Estimates from a network trained on simulations for known or invented materials

| compound | theory | remark | valence offset (film less substrate) [eV] |
|---|---|---|---|
| SrGd2O4(001)/B(10-11) heterojunction | ML-r2SCAN+rVV10 with HSE06 band edges | 4f levels left out | -3.31 |
| TlBiTe2(01-12)/Ge(100) heterojunction | ML-r2SCAN+rVV10 with HSE06 band edges | - | -0.48 |
| RuAs2(101)/YScO3(100) heterojunction | ML-r2SCAN+rVV10 with HSE06 band edges | - | 3.17 |
| KCl(100)/Bi4O7(010) heterojunction | ML-r2SCAN+rVV10 with HSE06 band edges | - | -1.53 |